According to ML-RPBE, the (10-1) surface of monoclinic palladium gold boride Pd4AuB (space group C2/c) has a DFT (RPBE) adsorption energy for H* of -0.21 eV.
According to ML-DFT (r2SCAN), tetragonal intermetallic AgTi2Al4 (space group I4/mmm) has a B_0 of 113 GPa.
At the ML-r²SCAN+rVV10 with HSE06 band edges level, an indium atom occupying a cadmium lattice site (In_Cd) in orthorhombic cadmium beryllium telluride CdBeTe2 (space group Pmn2_1) (defect formation energy minimized over growth conditions) (remark: further charges may be stable) shows an energy of defect formation with the Fermi level at the gap centre of 0.64 eV.
At the ML-DFT-PBEsol level, tetragonal DyVB16C3 (space group I-4m2) shows an electrical resistivity at 300 K of 43.7 μΩ-cm.
At the ML-DFT (r2SCAN) level, amorphous Si80Al20 oxynitride with 38% N (remark: a learned potential made the glass) shows a formation energy per atom (ΔE_f) of -2.14 eV/atom.
According to ML-HSE06 + spin-orbit coupling, the In0.125Al0.875As0.0625P0.9375–InAlP (In fraction 0.5) heterointerface on a (001) GaAs substrate (remark: this method failed a lab check) has a valence band offset of In0.125Al0.875As0.0625P0.9375 with respect to In0.5Al0.5P of -0.05 eV.
At the ML-r²SCAN+rVV10 level, monoclinic lanthanum manganese indium sulfide LaMnIn2S4 (space group Pc) shows a hole eff. mass of 1.01 m_0.
At the ML-DFT (r2SCAN) level, amorphous Co78B10Nb8Zr4 (remark: a learned potential made the glass; the modulus is about 15% above a fully relaxed glass's) shows a modulus of elasticity of 159 GPa.
According to ML-r²SCAN+rVV10, a-Si0.27Te0.31Se0.42 (remark: a learned potential made the glass) has a modulus of elasticity of 13.0 GPa.
According to ML-rev-vdW-DF2, rhombohedral SnB2As2Se2O8 (space group R-3m) has an E_form of -1.50 eV/atom.
At the ML-DFT (r2SCAN) level, the (015) surface of orthorhombic intermetallic TaCu2 (space group Immm) shows a workfunction of 4.54 eV.
At the ML-DFT (r2SCAN) level, tetragonal barium gold indium antimonide BaAuIn2Sb (space group I4mm) shows a B_0 of 50.1 GPa.